# Predictions of a model fitted to DFT for materials that may not exist (not calculations)

ML-r²SCAN run on RbLu₃NbAg₉WO₂₄ (space group No. 2) finished: birefringence = 0.61
ML-r²SCAN run on Ba₈YMg₇Al₁₆Pt₈ (space group No. 139) finished: Debye temperature = 241 K
ML-r²SCAN with HSE06 band edges run on YAl₃(BO₃)₄ (space group No. 155), Ge at the Al position (remark: further charges may be stable) finished: transition level below conduction band (0/-1) = 2.3 eV
ML-r²SCAN run on AlNiSbZn (space group No. 119) (remark: probably metallic, and in good metals electrons carry most of the heat) finished: minimum lattice thermal conductivity = 0.77 W/(m K)